Estimates, from a fitted model

# ML-estimated average volume per atom [Å³]; ML-estimated Debye temperature [K]; ML-estimated linear thermal expansivity [10⁻⁶/K]; ML-estimated melting point [K]
Cs2KFeF6: 18.6, 256, 23, 1046
Nd3AgWI6O14: 18.0, 228, 16, 1207
AgDySe2: 25, 201, 13, 1420
BaSi(BO3)2: 11.4, 521, 11, 1460
BaIn4O7: 14.0, 369, 10, 1939
H7C2.8Ir0.2SO: 9.7, 281, 28, 352
Sr3GeO5: 15.1, 384, 13, 2109
YB: 17.4, 434, 9, 1971
La2Rh17: 15.9, 342, 9, 1996
Rb2CrCoF7: 14.8, 359, 19, 1208
Ba2RhCrO6 (Fm-3m): 13.3, 341, 11, 1776
KPS2O6: 15.6, 284, 30, 617
CaInAu2 (Fm-3m): 21, 178, 20, 1247
V2PbO: 14.6, 248, 13, 1549
Cr3B: 10.1, 746, 7.8, 2047
FeH6C2Cl2O4: 11.5, 321, 21, 518